Surrogate-model predictions

| Formula | Theory | Remark | Work of separation [J/m²] |
|---|---|---|---|
| cubic LiGa (110)/hexagonal Ru (10-10) junction | surrogate r²SCAN+rVV10 | - | 3.3 |
| tetragonal ZrSiS (001)/cubic AcH2 (111) junction | surrogate r²SCAN+rVV10 | - | 1.3 |
| tetragonal YB4 (110)/tetragonal ThOTe (001) junction | surrogate r²SCAN+rVV10 | this method failed a lab check: work of separation | 1 |
| hexagonal Dy (10-10)/tetragonal Pt2Si (112) junction | surrogate r²SCAN+rVV10 | - | 4 |
| cubic MgO (100)/rhombohedral Sb2TeSe2 (0001) junction | surrogate r²SCAN+rVV10 | - | 0.3 |
| orthorhombic perovskite-type SrHfO3 (001)–CuAu (101) interface | surrogate r²SCAN+rVV10 | this method failed a lab check: a work of adhesion's change between two substrates | 1.1 |
| P6/mmm MgB2(10-10) on Pa-3 PdAs2(100) | surrogate r²SCAN+rVV10 | - | 2 |
| Si3N4 (0001) (α-silicon nitride type)–Hf (0001) interface | surrogate r²SCAN+rVV10 | this method failed its lab check | 3.4 |
| tetragonal SrGa4 (101)/rhombohedral CuInO2 (11-20) junction | surrogate r²SCAN+rVV10 | this method failed a lab check: work of separation | 1.5 |
| Zr-terminated 211 MAX-type Zr2SnC (0001)–Pt (001) interface | surrogate r²SCAN+rVV10 | this method has passed no lab check, and failed one on pairs that react | 6.2 |
| cubic CoAl (111)/monoclinic MnPS3 (001) junction | surrogate r²SCAN+rVV10 | this method failed a lab check: work of separation | 1.9 |
| cubic ScRh3 (100)/cubic InTe (111) junction | surrogate r²SCAN+rVV10 | - | 2.6 |
| W (100) [Im-3m]/hexagonal Nd (0001) junction | surrogate r²SCAN+rVV10 | - | 3.5 |
| cubic TiCoSb (110)/orthorhombic Sc2Te3 (001) junction | surrogate r²SCAN+rVV10 | - | 2 |
| tetragonal FePt (001)/orthorhombic LaInO3 (110) junction | surrogate r²SCAN+rVV10 | this method failed a lab check: work of separation | 2 |
| rhombohedral GaF3 (01-12)/rhombohedral MgTiO3 (01-12) junction | surrogate r²SCAN+rVV10 | - | 1.7 |
| Fm-3m Ir(100) on C2/m Sr2Ru3O10(10-1) | surrogate r²SCAN+rVV10 | - | 3.5 |
| cubic FeRh (110)/orthorhombic BaPd (111) junction | surrogate r²SCAN+rVV10 | - | 2.1 |
| P-421c Pd4Se(110) on P63/m Si3N4(10-10) | surrogate r²SCAN+rVV10 | this method failed a lab check: work of separation | 2.9 |
| hexagonal Mg (10-10)/cubic ScNi2 (110) junction | surrogate r²SCAN+rVV10 | - | 2.7 |
| Fm-3m ZrN(100) on Fm-3m InTe(110) | surrogate r²SCAN+rVV10 | - | 1.3 |
| P63/mmc Ti2AlN(0001) on Cmmm BiTi8O7(010) | surrogate r²SCAN+rVV10 | - | 3.3 |
| hexagonal MgB2 (0001)/tetragonal CuAlSe2 (110) junction | surrogate r²SCAN+rVV10 | this method failed a lab check: work of separation | 1.4 |
| SiO2 (001) [P4_12_12]/cubic ZnAl2S4 (100) junction | surrogate r²SCAN+rVV10 | - | 2.4 |